Estimates for ideal, clean interfaces

Formula & Method & Remark & Work of separation [J/m²] \\
\hline
ThN(111) (Fm-3m)/ZrSi(001) (Cmcm) interface & ML-predicted r²SCAN+rVV10 & - & 2.69 \\
CrO₂(101) (P4₂/mnm)/CaAl₄O₇(100) (C2/c) interface & ML-predicted r²SCAN+rVV10 & this method failed a lab check: work of separation & 1.67 \\